A fitted model's guesses for real and hypothetical materials:

Crystal, Symmetry, System, Theory, Remark, Result
Ba2PtBi5, I4mm, -, ML-r2SCAN, -, ωp 3.6 eV
(301)-oriented FeZn2Sn surface, "I4/mmm, No. 139", -, ML-r2SCAN, -, work function 4.3 eV
AgScS2, "I-42d, No. 122", -, ML-r2SCAN, -, B0 57 GPa
YGa2(11-20)/Ba3P2O8(0001), -, -, ML-r2SCAN+rVV10, this method failed a lab check, ideal work of separation 0.5 J/m^2
(100)-oriented La3BiPbS6 surface, "P213, No. 198", -, ML-r2SCAN+rVV10, -, ionization potential (IP) 4.8 eV
(010)-oriented HfSnS3 surface, "Pnma, No. 62", -, ML-r2SCAN+rVV10, -, surface energy σ 0.3 J/m^2
BeAl2C2, R3m, -, ML-r2SCAN, -, static dielectric constant κ 15
Cr(110) on top of Mg2SiO4(100), -, -, ML-r2SCAN+rVV10 with HSE06 band edges, -, n-type SBH 2.7 eV
amorphous B22Fe61Ta17, -, -, ML-r2SCAN, a learned potential made the glass, E_form 0.0 eV atom⁻¹
Xe(110) with a RbCl(100) overlayer, -, -, ML-r2SCAN+rVV10 with HSE06 band edges, -, barrier height for holes going from RbCl to Xe 1.0 eV
Ga10Ir2Rh3, F222, -, ML-PBEsol+SOC, -, electron-phonon resistivity at 300 K 76 μΩ·cm
amorphous Co93P7, -, -, ML-r2SCAN, a learned potential made the glass, E_form 0.0 eV atom⁻¹
ScCu3, "Pm-3m, No. 221", "Cu–Sc exchange defect, charge: 0", ML-r2SCAN, -, close anti-site pair energy 1.2 eV
SrCaLa2Te4, "P2/m, No. 10", -, ML-r2SCAN+rVV10, -, modulus of rigidity 26 GPa
CuScTe2, "I-42d, No. 122", -, ML-r2SCAN, -, electronic part of the relative permittivity at the r²SCAN level 9
Ag(111) on La2SiO5(100) (X1 oxyorthosilicate structure), -, -, ML-r2SCAN+rVV10 with HSE06 band edges, -, n-type SBH 3.1 eV
amorphous Ta0.53Lu0.25Hf0.22O2.14, -, -, ML-r2SCAN+rVV10, a learned potential made the glass, mass density 8.5 g cm⁻³
NiCd, "Fd-3m, No. 227", -, "ML-r2SCAN, quasi-harmonic to first order", -, r²SCAN orientation-averaged coefficient of linear thermal expansion at 300 K 16 ppm/K
CaCuAs, P63/mmc, C on As's site, ML-HSE06, further charges may be stable, ε(+/0) − Ev 0.0 eV
AlZn2Sn2P5, "C2, No. 5", -, ML-r2SCAN, -, ε_inf 10
amorphous Ga0.59Zn0.17Mg0.13Sn0.11O1.405, -, -, ML-r2SCAN, a learned potential made the glass, low-frequency dielectric constant 12
Mn4GaGeSi2, "P-6m2, No. 187", -, ML-r2SCAN, -, modulus of rigidity 82 GPa
amorphous La0.48Y0.31Al0.21O1.5, -, -, ML-r2SCAN+rVV10, a learned potential made the glass, modulus of elasticity in tension 93 GPa
amorphous Ge12In23Se45Te20, -, -, ML-r2SCAN+rVV10, a learned potential made the glass, mass density 5.3 g cm⁻³
(110)-oriented YCd surface, "P213, No. 198", -, ML-r2SCAN, -, work function 3.6 eV
ZnB2O4 (zinc metaborate), "P63, No. 173", -, ML-HSE06, -, predicted energy gap 6.7 eV
Ag2GeO3 (silver metagermanate), "P212121, No. 19", point defect N_O, ML-DD-RSH-CAM, further charges may be stable, ε(0/−) − Ev 1.7 eV
(10-14)-oriented Au2Mg2Cu surface, "R-3m, No. 166", -, ML-r2SCAN, -, work function 4.0 eV
RbLuO2(10-14)/AlGaAs2(100) [zincblende (110)], -, -, ML-r2SCAN+rVV10, this method failed a lab check, ideal work of separation 0.8 J/m^2
(Rh2O)(SO2F2)3, P1, (10-4) surface, ML-r2SCAN+rVV10, -, surface energy σ 0.4 J/m^2
In0.125Al0.4375Ga0.4375As/Ga0.5625In0.4375As heterojunction (substrate: InP(110)), -, -, ML-HSE06+SOC, this method failed a lab check, barrier height for holes going from In0.125Al0.4375Ga0.4375As to In0.4375Ga0.5625As -0.1 eV
amorphous Si0.7Al0.22B0.08O1.85, -, -, ML-r2SCAN+rVV10, a learned potential made the glass, mass density 2.3 g cm⁻³